Estimates, from a fitted model

# ML-estimated Debye temperature [K]
Te4MoIr: 185
AlNa: 331
Al2Sr3P4: 334
Pd3As7: 317
Sn3Sc3Ca: 287
NbFe1.2528O0.1392Te3: 188
FeHg8S8: 146
Ag2TiSrTe4: 149
CuSr2SeO6 [I4/m]: 377
CoBaLaO4: 360
LaCuAgTe3: 176
DyZn2: 278
Hf3FeP4 [P4/mmm]: 392
Zn10.29Co2.62Ga0.04: 353
LaN2Pt2S: 295
BiNiBa: 162
SrMo2As2: 257
Tl2C3Cl14: 139
SrGe3Au: 258
CoSiRh2: 364
Rh2Pt4Zn15Y3: 291
FeVNbZrHf [Im-3m]: 261
CuHoP: 356
Ga2Rh2Ba: 227